Surrogate-model predictions

Formula  Functional  Remark  Interfacial cleavage energy [J m⁻²]
Ca(111)/quartz-type GeO2(0001) interface  estimated r2SCAN+rVV10  this method failed a lab check: a work of adhesion's change between two substrates  1.67